A fitted model's guesses for materials that may not exist

When Te at the Sb position in schafarzikite-type MgSb2O4 is calculated with ML-HSE06 (remark: further charges may be stable), the transition level ε(−/0) measured from the VBM is 2.84 eV.

When Sn at the Bi position in LaBi3Te6 (P21/m) is calculated with ML-r2SCAN+rVV10 with HSE06 band edges (remark: further charges may be stable), the transition level ε(−/0) measured from the VBM is 0.17 eV.

We ran ML-r2SCAN with HSE06 band edges on an Al vacancy in AlTa2Ir3Sb3 (Cc) (remark: further charges may be stable) and found that its transition level ε(−/0) measured from the VBM is 0.33 eV.

We ran ML-r2SCAN+rVV10 with HSE06 band edges on a Li vacancy in LiSe (R3m) (remark: further charges may be stable) and found that its transition level ε(−/0) measured from the VBM is 0.55 eV.

We ran ML-HSE06 on Al on Si's site in Ru2Si3 (Pbcn) (remark: further charges may be stable) and found that its transition level ε(−/0) measured from the VBM is 0.00 eV.

We ran ML-r2SCAN+rVV10 with HSE06 band edges on F at the Se position in ordered Cd0.5Zn0.5Se (Pmn21) (remark: further charges may be stable) and found that its transition level ε(−/0) measured from the VBM is 1.56 eV.

We ran ML-r2SCAN with HSE06 band edges on Ta at the Lu position in LuGG garnet (remark: further charges may be stable) and found that its transition level ε(−/0) measured from the VBM is 5.44 eV.

We ran ML-r2SCAN with HSE06 band edges on a Se vacancy in GaSbSeS2 (Cmc21) (remark: further charges may be stable) and found that its transition level ε(−/0) measured from the VBM is 1.34 eV.

We ran ML-r2SCAN with HSE06 band edges on Al on Sn's site in CdSnF6 (R-3) (remark: further charges may be stable) and found that its transition level ε(−/0) measured from the VBM is 2.86 eV.

We ran ML-HSE06 on Ir at the Se position in Mg5Zn6Cd9Se20 (P-43m) (remark: further charges may be stable) and found that its transition level ε(−/0) measured from the VBM is 1.20 eV.

We ran ML-r2SCAN with HSE06 band edges on Sb vacancy in RhSb2 (P21/c) (remark: further charges may be stable) and found that its transition level ε(−/0) measured from the VBM is 0.05 eV.

When Zr at the Si position in Rb2Ba22Si8O39 (P4/m) is calculated with ML-r2SCAN with HSE06 band edges (remark: further charges may be stable), the transition level ε(−/0) measured from the VBM is 4.43 eV.

When Mg at the Ga position in ordered In0.125Ga0.875N (Cm) is calculated with ML-r2SCAN with HSE06 band edges (remark: further charges may be stable), the transition level ε(−/0) measured from the VBM is 0.24 eV.

We ran ML-HSE06 on C at the Cl position in aurous chloride (I41/amd) (remark: further charges may be stable) and found that its transition level ε(−/0) measured from the VBM is 1.15 eV.

We ran ML-r2SCAN+rVV10 with HSE06 band edges on a K vacancy in K3FeS3 (P21/c) (remark: further charges may be stable) and found that its transition level ε(−/0) measured from the VBM is 1.00 eV.

We ran ML-r2SCAN with HSE06 band edges on N at the O position in calcium carbonate (Pnma) (remark: further charges may be stable) and found that its transition level ε(−/0) measured from the VBM is 3.00 eV.

When P at the O position in K2RuO3 (P-3) is calculated with ML-HSE06 (remark: further charges may be stable), the transition level ε(−/0) measured from the VBM is 1.96 eV.

When S on O's site in NaNO (P21/c) is calculated with ML-r2SCAN with HSE06 band edges (remark: further charges may be stable), the transition level ε(−/0) measured from the VBM is 4.13 eV.

When Si at the As position in zinc germanium diarsenide (I-42d) is calculated with ML-HSE06 (remark: further charges may be stable), the transition level ε(−/0) measured from the VBM is 0.06 eV.

When N on S's site in CsDyS4 (P4/nbm) is calculated with ML-r2SCAN+rVV10 with HSE06 band edges (remark: further charges may be stable; 4f levels left out), the transition level ε(−/0) measured from the VBM is 0.64 eV.

When Ho at the Na position in NaCa3Zn4Ag3P6 (P-1) is calculated with ML-r2SCAN with HSE06 band edges (remark: further charges may be stable; 4f levels left out), the transition level ε(−/0) measured from the VBM is 1.05 eV.

When Hf on Ca's site in Ca2Sc2Hf2O9 (Pbcn) is calculated with ML-HSE06 (remark: further charges may be stable), the transition level ε(−/0) measured from the VBM is 5.55 eV.

We ran ML-r2SCAN with HSE06 band edges on N at the O position in indium tellurate (P321) (remark: further charges may be stable) and found that its transition level ε(−/0) measured from the VBM is 2.64 eV.

When a Nb vacancy in yttrium orthoniobate (C2/c) is calculated with ML-HSE06 (remark: further charges may be stable), the transition level ε(−/0) measured from the VBM is 2.16 eV.

We ran ML-r2SCAN with HSE06 band edges on N vacancy in LiC2N3 (Cmc21) (remark: further charges may be stable) and found that its transition level ε(−/0) measured from the VBM is 4.13 eV.

We ran ML-DD-RSH-CAM on a Sr antisite on the Se site in Sr3Ca9Se8S4 (P-6) (remark: further charges may be stable) and found that its transition level ε(−/0) measured from the VBM is 3.39 eV.

We ran ML-DD-RSH-CAM on Li vacancy in Li3PS4 (I-42m) (remark: further charges may be stable) and found that its transition level ε(−/0) measured from the VBM is 1.29 eV.

When N at the O position in beta-tin(II) tetraborate is calculated with ML-DD-RSH-CAM (remark: further charges may be stable), the transition level ε(−/0) measured from the VBM is 1.61 eV.

We ran ML-r2SCAN with HSE06 band edges on an Al antisite on the Sc site in Sr2ScAlS5 (Cmc21) (remark: further charges may be stable) and found that its transition level ε(−/0) measured from the VBM is 3.00 eV.

We ran ML-HSE06 on Si on As's site in GdAsO4 (I41/amd) (remark: further charges may be stable) and found that its transition level ε(−/0) measured from the VBM is 1.18 eV.

When Fe at the Zn position in CZSiS (I-42m) is calculated with ML-HSE06 (remark: further charges may be stable), the transition level ε(−/0) measured from the VBM is 2.15 eV.

When C at the P position in silicon monophosphide (Cmc21) is calculated with ML-HSE06 (remark: further charges may be stable), the transition level ε(−/0) measured from the VBM is 0.63 eV.